ML-r²SCAN gives non-crystalline (GeO₂)₀.₇₂₆(Y₂O₃)₀.₂₇₄ (remark: a learned potential made the glass) a formation energy E_f of -2.8 eV atom⁻¹.

ML-r2SCAN+D3 gives non-crystalline Si₁₀As₅₂Se₃₈ (at.%) (remark: a learned potential made the glass) a formation energy E_f of -0.1 eV atom⁻¹.

ML-r2SCAN+D3 gives non-crystalline Si₃₁As₂₆Sb₂₁Te₂₂ (at.%) (remark: a learned potential made the glass) a formation energy E_f of 0.0 eV atom⁻¹.

ML-r²SCAN predicts that amorphous La49Si38Ta13 oxynitride with 20% N (remark: a learned potential made the glass) has a formation energy E_f of -3.0 eV atom⁻¹.

ML-r2SCAN+D3 predicts that amorphous Ge38Sb4Si5Se37S16 (remark: a learned potential made the glass) has a formation energy E_f of -0.2 eV atom⁻¹.

ML-r2SCAN+D3 gives amorphous Si7As15Te78 (remark: a learned potential made the glass) a formation energy E_f of 0.1 eV atom⁻¹.

ML-r²SCAN gives non-crystalline Si₀.₇₁Sr₀.₂₁Y₀.₀₈O₁.₆₂₂N₀.₀₈₅ (remark: a learned potential made the glass) a formation energy E_f of -3.0 eV atom⁻¹.

ML-r²SCAN gives amorphous Si88Sc12 oxide (remark: a learned potential made the glass) a formation energy E_f of -3.0 eV atom⁻¹.